# Values estimated by a neural network for possibly hypothetical materials (not calculations)

monolayer WSSe (Se side down) on TiC(100)
functional: ML-r2SCAN+rVV10
unrelaxed work of separation: 0.4 J/m²

arsenic(0001)–monolayer germanium monosulfide interface
functional: ML-r2SCAN+rVV10
unrelaxed work of separation: 0.3 J/m²

nickel ditelluride–monolayer indium monoselenide interface
functional: ML-r2SCAN+rVV10
unrelaxed work of separation: 0.3 J/m²

Cu3Au(111)–monolayer bismuth oxybromide interface
functional: ML-r2SCAN+rVV10
unrelaxed work of separation: 0.4 J/m²